Approximate values from a learned model for known or invented materials (not calculations).

We ran ML-r2SCAN meta-GGA on Mg2Er on top of ZnTe(001) and found that its interfacial energy is -0.77 J m-2.
When double-layer CaSeO3 is calculated with ML-r²SCAN+rVV10 (remark: this method failed a lab check), the work of separation W_sep is 0.311 J m-2.
We ran ML-r²SCAN+rVV10 with HSE06 band edges on a film of tetragonal Ir3Si(110) on orthorhombic CaCl2(010) (remark: this method failed a lab check) and found that its barrier height ΦBn is 3.57 eV.
When the (0 0 1) face of AuNaTe (gold sodium telluride) (P4/nmm, No. 129) is calculated with ML-r²SCAN+rVV10, the surface energy is 0.26 J m-2.
We ran ML-r2SCAN meta-GGA on RaY2F8 (radium yttrium fluoride) (C2/m, No. 12) and found that its CBM effective mass is 0.80 m_0.
When amorphous Te-Ge-P-Si (22 at.% Ge, 15 at.% P and 12 at.% Si, balance Te) is calculated with ML-r²SCAN with HSE06's shift (remark: a learned potential made the glass; this method failed a lab check), the estimated optical band gap (Tauc) is 0.61 eV.
When ZrSi2 on top of GaN(10-10) is calculated with ML-r2SCAN meta-GGA, the interfacial energy is 0.76 J m-2.
We ran ML-r²SCAN with HSE06 band edges on Ta2AlC on top of InAlP2(110) (remark: this method failed a lab check) and found that its barrier height ΦBn is 0.74 eV.
When the (0 0 1) face of Ce2Sc3Ge4 (cerium scandium germanide) (Cmce, No. 64) is calculated with ML-r2SCAN meta-GGA, the surface energy is 1.21 J m-2.
When GaScSiP6O19 (Pnma, No. 62) is calculated with ML-r2SCAN meta-GGA, the bulk modulus B0 is 55 GPa.
When rubidium arsenate (Rb3AsO4) (Pmn21, No. 31) is calculated with ML-r2SCAN meta-GGA, the ion-clamped dielectric constant (r²SCAN) is 2.48.
When AlGa3Ni9Ru3 (P3m1) is calculated with ML-r²SCAN, quasi-harmonic to first order, the mean linear thermal expansion coefficient at 300 K from r2SCAN is 10.6 ppm/K.
We ran ML-r2SCAN meta-GGA on Zr3Ga2Pb2P2 (zirconium gallium lead phosphide) (P-3m1, No. 164) and found that its shear modulus μ is 30.9 GPa.
We ran ML-r2SCAN meta-GGA on a neutral Mg vacancy in MgS (F-43m) (Mg-rich) and found that its energy of formation is 6.71 eV.
When SnP3 on top of InAlP2(001) is calculated with ML-r²SCAN with HSE06 band edges (remark: this method failed a lab check), the barrier height ΦBn is 1.01 eV.
We ran ML-r2SCAN meta-GGA on amorphous Ge24.7Hf11.6O45.9N17.8 (remark: a learned potential made the glass) and found that its dielectric constant κ (static) is 12.6.
We ran ML-r2SCAN meta-GGA on ZrNi2Ga on top of InP(001) and found that its interfacial energy is -0.13 J m-2.
We ran ML-r2SCAN meta-GGA on (La,Ca)Ox-inserted amorphous SiO2/HfO2 (inserted cations: 75% La, 25% Ca) (remark: a learned potential made the glass; this method failed a lab check; the HfO2 is largely crystalline) and found that its Vt shift is -0.736 V.
When Sr5Mg4V6O24 (I4122) is calculated with ML-HSE06 hybrid DFT, the high-frequency dielectric constant is 3.34.
When H_i in YCuS2 (yttrium copper sulfide) (Pnma, No. 62) (in the growth limit that most favours this defect) is calculated with ML-r²SCAN with HSE06 band edges (remark: further charges may be stable), the defect formation enthalpy with the Fermi energy at midgap is 1.74 eV.
We ran ML-r²SCAN+rVV10 on La(111) on K-ended KMgF3(001) (cubic perovskite structure) (remark: this method failed a lab check) and found that its W_sep is 0.42 J m-2.
We ran ML-r²SCAN+rVV10 on Zr2Ti4O (zirconium titanium oxide) (Pmm2, No. 25) and found that its ΔHf is -0.86 eV atom⁻¹.
We ran ML-r²SCAN with HSE06's shift on amorphous Ga35.2Hf7.2O38N19.6 (remark: a learned potential made the glass; this method failed a lab check) and found that its estimated optical band gap (Tauc) is 3.16 eV.
When Pd5B2 on top of Cd2SeTe(110) is calculated with ML-r2SCAN meta-GGA, the interfacial energy is 0.65 J m-2.
When Fe2Ni6Ir intermetallic (C2/m, No. 12) is calculated with ML-r2SCAN meta-GGA, the bare plasma frequency ωpl is 4.57 eV.
When monolayer GaTe on a MoSi2(110) electrode is calculated with ML-r²SCAN+rVV10 with HSE06 band edges (remark: this method failed a lab check), the barrier height ΦBn is 0.49 eV.
We ran ML-r2SCAN meta-GGA on Ti4IrC2 (titanium iridium carbide) (Cmcm, No. 63) and found that its estimated bandgap is 0.00 eV.
We ran ML-r²SCAN+rVV10 on amorphous Zr64Co18Ta11Mo7 oxide (remark: a learned potential made the glass) and found that its gravimetric density is 5.89 g/cm3.
When double-layer CrTi2S7 is calculated with ML-r²SCAN+rVV10 (remark: this method failed a lab check), the work of separation W_sep is 0.351 J m-2.
We ran ML-r²SCAN+rVV10 with HSE06 band edges on Cc Cu2SiSe3(010) on R-3m LiRhO2(10-14) and found that its band offset VBM(Cu2SiSe3) − VBM(LiRhO2) is 0.86 eV.
When TiO2(100) (P42/mnm) on top of PbFCl-type CaHBr(001) is calculated with ML-r²SCAN+rVV10 (remark: this method failed a lab check), the W_sep is 0.20 J m-2.
We ran ML-r2SCAN meta-GGA on the (1 1 0) face of HfW2O6 (hafnium tungsten oxide) (P42/mnm, No. 136) and found that its electron work function is 4.55 eV.